compound, space group, method, imaginary part of the interband dielectric function at 3 eV
FeAuNb, P3m1, ML-r2SCAN, 19.5
tetragonal YO2Al, P4/mmm, ML-r2SCAN, 2.83
monoclinic Sr4Mg3Sc2, C2/m, ML-r2SCAN, 5.21
hexagonal Ti4GeSiC2, P-6m2, ML-r2SCAN, 14.8
Sn20Bi3Sb2Te15, Cm, ML-r²SCAN+rVV10, 13.5
Ba2CaAg6As6, P-1, ML-r2SCAN, 11.7
Pd2Ca3In5Sn, R3m, ML-r2SCAN, 10.9
monoclinic Na2TiPtRh4, Cm, ML-r2SCAN, 16.2
tetragonal VCu3Zn2, P4/mmm, ML-r2SCAN, 13.6
trigonal Ca2PdMo6, P-3m1, ML-r2SCAN, 18.2
Ba3Zn2B4, C2/m, ML-r2SCAN, 6.19
tetragonal Mn3Mo, P4/mmm, ML-r2SCAN, 21.1
tetragonal La6Zr2Ag2Sn, P4/mmm, ML-r2SCAN, 10.6
trigonal LaScAg2Ge2, P3m1, ML-r2SCAN, 13.6
CaNi4TeP5, P-3m1, ML-r²SCAN+rVV10, 11.8
tetragonal Ba2Pt4Zn3Si, P-4m2, ML-r2SCAN, 9.3
orthorhombic La4Sn2Mo2Ru4N7, Pmn21, ML-r2SCAN, 13.0
SrPdGa11, C2/m, ML-r2SCAN, 12.7
cubic Mg3Ni2Ga, Fd-3m, ML-r2SCAN, 13.0
monoclinic Tl8MgGa2, C2/m, ML-r2SCAN, 8.1
monoclinic Sr3Cu23Sn3, P21/m, ML-r2SCAN, 8.6
orthorhombic MgZn2, Imma, ML-r2SCAN, 11.2
orthorhombic LaMgNi2, Pnma, ML-r2SCAN, 12.9
OVPt2Ga2, P-3m1, ML-r2SCAN, 11.4